Calculated results with some random noise added

According to approximate hybrid DFT (HSE06), a pair made of a substitutional oxygen impurity at the sulfur site and a missing molybdenum atom in 2H-MoS2 has a transition level above valence band (0/-1) of 0.43 eV.
At the approximate hybrid DFT (HSE06) level, a pair made of a substitutional antimony impurity at the tin site and a missing oxygen atom in rutile SnO2 in P42/mnm, tetragonal shows a binding energy (positive if they attract) (Sb_Sn(+1) + v_O(+2) → Sb_Sn–v_O(+3)) of -1.06 eV.
According to approximate hybrid DFT (HSE06), In on Si's site next to Te on Si's site in diamond cubic Si in Fd-3m has a binding energy (positive if they attract) (between neutral defects) of 1.37 eV.
According to approximate hybrid DFT (HSE06), a pair made of a substitutional indium impurity at the gallium site and a substitutional oxygen impurity at the arsenic site in zinc-blende GaAs in F-43m, cubic has a binding energy (positive if they attract) (between neutral defects) of 0.24 eV.
According to approximate DFT (r2SCAN), vacancy-mediated zirconium diffusion on the gold sublattice in fcc Au in Fm-3m, cubic has a migration barrier (in all three dimensions) of 1.17 eV.
According to approximate hybrid DFT (HSE06), Ta on Hf's site next to interstitial H in HfZrO4 in Pc (an ordered alloy) has a transition level above valence band (0/-1) of 4.6 eV.
According to approximate hybrid DFT (HSE06), a pair made of a substitutional gallium impurity at the indium site and the oxygen self-interstitial in bixbyite In2O3 has a binding energy (positive if they attract) (Ga_In(0) + O_i(+2) → Ga_In–O_i(+2)) of 0.54 eV.
According to approximate DFT (r2SCAN), Pd_i migration in monoclinic HfO2 in P21/c, monoclinic (charge state +2) has a migration barrier (within the (1 0 0) plane) of 3.78 eV.
At the approximate hybrid DFT (HSE06) level, Mg on Si's site next to Si on C's site in 4H-SiC in P63mc shows a binding energy (positive if they attract) (Mg_Si(-2) + Si_C(0) → Mg_Si–Si_C(-2)) of -0.22 eV.
At the approximate hybrid DFT (HSE06) level, a pair made of a substitutional niobium impurity at the zirconium site and a substitutional strontium impurity at the zirconium site in baddeleyite (ZrO2) (remark: the host may rearrange around Nb_Zr–Sr_Zr(+2); a lower state of Nb_Zr–Sr_Zr(+2) may be missing; the host may rearrange around Nb_Zr–Sr_Zr(+1)) shows a transition level above valence band (+2/+1) of 1.13 eV.
According to approximate hybrid DFT (HSE06), a pair made of a missing silicon atom and oxygen in an interstitial position in beta-Si3N4 (remark: v_Si–O_i(-4) may not be converged; the host may rearrange around v_Si–O_i(-5); v_Si–O_i(-5) may not be converged; v_Si–O_i can rearrange into a lower defect) has a transition level above valence band (-4/-5) of 3.91 eV.
According to approximate hybrid DFT (HSE06), a pair made of a substitutional tin impurity at the germanium site and a missing silicon atom in zinc-blende Si0.5Ge0.5 (compositionally ordered alloy) (remark: Sn_Ge(0) can rearrange into a lower defect) has a binding energy (positive if they attract) (Sn_Ge(0) + v_Si(0) → Sn_Ge–v_Si(0)) of 0.58 eV.
According to approximate hybrid DFT (HSE06), a pair made of a substitutional oxygen impurity at the phosphorus site and a substitutional zinc impurity at the indium site in zinc-blende InP has a binding energy (positive if they attract) (O_P(+1) + Zn_In(-1) → O_P–Zn_In(0)) of 0.64 eV.
At the approximate hybrid DFT (HSE06) level, a pair made of a substitutional germanium impurity at the aluminum site and a missing nitrogen atom in wurtzite AlN shows a binding energy (positive if they attract) (between neutral defects) of 3.22 eV.
At the approximate hybrid DFT (HSE06) level, a pair made of arsenic on a lattice site and beryllium on a lattice site in C in Fd-3m, cubic shows a transition level above valence band (0/-1) of 2.09 eV.
At the approximate DFT (r2SCAN) level, vacancy-mediated aluminum diffusion on the nickel sublattice in fcc Ni in Fm-3m, cubic shows a migration barrier (in all three dimensions) of 1.27 eV.
According to approximate hybrid DFT (HSE06), a pair made of a substitutional phosphorus impurity at the silicon site and a silicon antisite on the hafnium site in zircon-type HfSiO4 (remark: P_Si–Si_Hf(-4) may not be converged; the host may rearrange around P_Si–Si_Hf(-4)) has a binding energy (positive if they attract) (P_Si(-2) + Si_Hf(-2) → P_Si–Si_Hf(-4)) of 1.85 eV.
According to approximate hybrid DFT (HSE06), Ta migration by the interstitial mechanism in Sc2O3 in Ia-3 (bixbyite, charge +5) (remark: r2SCAN's barrier changed by -0.33 eV from the smaller supercell to the larger, so it may not be converged in the cell's size) has a migration barrier (in all three dimensions) of 3.09 eV.
At the approximate hybrid DFT (HSE06) level, a pair made of a substitutional gallium impurity at the aluminum site and hydrogen in an interstitial position in sapphire (Al2O3) (remark: Ga_Al–H_i(-3) has rearranged away from the named sites; some electrons of Ga_Al–H_i(-3) may be the host's own; some electrons of Ga_Al(-2) may be the host's own) shows a binding energy (positive if they attract) (Ga_Al(-2) + H_i(-1) → Ga_Al–H_i(-3)) of -0.56 eV.
According to approximate hybrid DFT (HSE06), a pair made of a substitutional calcium impurity at the gallium site and a substitutional titanium impurity at the gallium site in β-Ga2O3 in C2/m, monoclinic has a binding energy (positive if they attract) (Ca_Ga(-1) + Ti_Ga(+1) → Ca_Ga–Ti_Ga(0)) of 0.86 eV.
At the approximate hybrid DFT (HSE06) level, a pair made of a missing magnesium atom and a missing oxygen atom in rock-salt MgO shows a transition level below conduction band (+1/0) of 6.12 eV.
At the approximate hybrid DFT (HSE06) level, a pair made of a substitutional calcium impurity at the gallium site and a substitutional manganese impurity at the gallium site in wurtzite GaN in P63mc, hexagonal shows a binding energy (positive if they attract) (Ca_Ga(-1) + Mn_Ga(0) → Ca_Ga–Mn_Ga(-1)) of 0.42 eV.
At the approximate DFT (r2SCAN) level, vacancy-mediated boron diffusion on the yttrium sublattice in bixbyite Y2O3 in Ia-3, cubic (charge state -3) shows a migration barrier (in all three dimensions) of 2.22 eV.
According to approximate hybrid DFT (HSE06), a pair made of a missing gallium atom and hydrogen in an interstitial position in InGaZnO4 in P2/m, monoclinic (compositionally ordered alloy) (remark: the host may rearrange around v_Ga–H_i(+1); the host may rearrange around v_Ga(0); v_Ga can rearrange into a lower defect) has a binding energy (positive if they attract) (v_Ga(0) + H_i(+1) → v_Ga–H_i(+1)) of 1.85 eV.